Machine-learning estimates, not calculations

## wurtzite AlN (space group P63mc), Li on Al's site next to Mn on Al's site
estimated DFT-HSE06 results
association energy for Li_Al (q = -2) + Mn_Al (q = -1) → (Li_Al–Mn_Al) (q = -3) (> 0 is attractive): -1.06 eV